Values estimated by a neural network for possibly hypothetical materials (not simulated directly)

Calculations on indium antimonide/InₓAl₁₋ₓSb (x = 0.375), (001) orientation, at the in-plane lattice constant of In₀.₈₁₂₅Ga₀.₁₈₇₅Sb with ML-HSE06+SOC (remark: this method failed a lab check) yield a valence-band edge of the first layer above that of the second layer of 0.2 eV.